Estimates for ideal, clean interfaces

surrogate r²SCAN+rVV10 run on Rh (111) (Fm-3m)/SrMg2N2 (10-11) (P-3m1) (remark: this method failed a lab check: work of separation) finished: ideal work of separation (W_sep) = 1.78 J/m^2
surrogate r²SCAN+rVV10 run on Cr3C2 (001) (Pnma)/MoP2 (111) (Cmc21) finished: ideal work of separation (W_sep) = 3.83 J/m^2
surrogate r²SCAN+rVV10 run on TaB (001) (Cmcm)/Re (10-11) (P63/mmc) finished: ideal work of separation (W_sep) = 5.77 J/m^2
surrogate r²SCAN+rVV10 run on InTe (100) (Fm-3m)/TiO2 (100) (P42/mnm) (remark: this method failed a lab check: work of separation) finished: ideal work of separation (W_sep) = 0.53 J/m^2
surrogate r²SCAN+rVV10 run on Ag3PO4 (100) (P-43n)/ZnGa2O4 (100) (Fd-3m) finished: ideal work of separation (W_sep) = 1.57 J/m^2
surrogate r²SCAN+rVV10 run on SrTiN2 (001) (P4/nmm)/LaCuOS (001) (P4/nmm) finished: ideal work of separation (W_sep) = 2.18 J/m^2
surrogate r²SCAN+rVV10 run on P63/mcm Sc5Ge3(0001) on P63/mmc Ti2AlC(0001) finished: ideal work of separation (W_sep) = 3.4 J/m^2
surrogate r²SCAN+rVV10 run on ScGe2 (021) (Cmcm)/Ti5Si3 (10-11) (P63/mcm) finished: ideal work of separation (W_sep) = 2.93 J/m^2